Machine-learning estimates, not calculations

compound & symmetry & system & method & result \\
\hline
wurtzite AlN & - & Mn substituting for Al beside B in place of one Al atom & estimated HSE06 & neutral complex dissociation energy 0.26 eV \\
Hf0.5Zr0.5O2 in hafnia's polar orthorhombic form, with Hf and Zr in alternate (001) planes & - & Be on Hf's site next to interstitial Co & ML-HSE06 & association energy for Be_Hf(-2) + Co_i(+3) → Be_Hf–Co_i(+1) 2.84 eV \\
4H-SiC & - & S_C-W_C pair & estimated HSE06 & complex binding energy, S_C(+2) + W_C(0) → S_C–W_C(+2) 0.15 eV \\
α-Al2O3 & R-3c & Ti_Al-Fe_i pair & ML-predicted HSE06 & binding energy (positive if they attract) (Ti_Al(+1) + Fe_i(+2) → Ti_Al–Fe_i(+3)) -0.74 eV \\
silicon & - & Sc on Si's site next to interstitial N & ML-estimated HSE06 & neutral binding energy 1.68 eV \\
o-HfO2 & Pca21 & N on O's site next to interstitial Co & surrogate HSE06 & reaction energy gain for N_O(-1) + Co_i(-3) → N_O–Co_i(-4) -0.02 eV \\
α-BeO & - & extra, interstitial copper atom beside phosphorus replacing an oxygen atom & ML-HSE06 & binding energy for P_O(-1) + Cu_i(-1) → P_O–Cu_i(-2) 0.6 eV \\
zinc-blende GaAs & - & Mn_Ga-N_As pair & ML-predicted HSE06 & binding energy (positive if they attract) (Fermi level at the conduction band's bottom) 0.37 eV \\
β-Si3N4 & - & Ca_Si substitution paired with a Te atom occupying a N site & ML-estimated HSE06 & binding energy (attraction positive) for Ca_Si(+1) + Te_N(+2) → Ca_Si–Te_N(+3) 3.41 eV \\
zinc-blende ZnSe & F-43m & Na at a site normally held by Zn and the Zn vacancy on neighbouring sites & ML-HSE06 & binding energy for Na_Zn(-1) + v_Zn(-2) → Na_Zn–v_Zn(-3) -0.57 eV \\
quartz-type GeO2 & - & Be_Ge-Ti_Ge pair & surrogate HSE06 & binding energy for Be_Ge(+1) + Ti_Ge(+1) → Be_Ge–Ti_Ge(+2) 0.67 eV \\
wurtzite GaN & - & Ga at an interstitial site paired with substitutional Y on the Ga site at nearest-neighbour distance & ML-HSE06 & pair binding energy at total charge -1 0.54 eV \\
tetragonal SrTiO3 & - & complex of a Nb_Sr substitution and an iron interstitial & estimated HSE06 & binding energy (positive if they attract) (Nb_Sr(+1) + Fe_i(+1) → Nb_Sr–Fe_i(+2)) 0.37 eV \\
monoclinic Ga2O3 & - & Fe atom occupying a Ga site beside an Ag atom occupying a Ga site & ML-predicted HSE06 & binding energy (attraction positive) for Ag_Ga(0) + Fe_Ga(0) → Ag_Ga–Fe_Ga(0) 0.24 eV \\
alpha-quartz SiO2 & P3221 & Li atom occupying a Si site paired with a Na_i interstitial & estimated HSE06 & binding energy associated with Li_Si(+1) + Na_i(+1) → Li_Si–Na_i(+2) -0.13 eV \\
m-ZrO2 & - & B on Zr's site next to Ba on Zr's site & ML-predicted HSE06 & binding energy in the neutral charge state 2.14 eV \\